Surrogate-model predictions for known or invented materials.

Compound  Symmetry  Case  Functional  Lattice thermal conductivity [W/(m·K)]
RaMn2F6  P4_2/mnm  temp. 300 K  ML-r2SCAN  1.9